Neural-network predictions for known or invented materials (not simulated directly).

With ML-r2SCAN+rVV10, we obtain for amorphous In/P-doped SnO2 (12 cation % In and 8 cation % P) (remark: a learned potential made the glass) a ΔE_form of -1.80 eV per atom. With ML-DFT-HSE06, we obtain for SrTa2O4 (strontium tantalum oxide) (space group Pbcn) an estimated electronic band gap of 2.05 eV.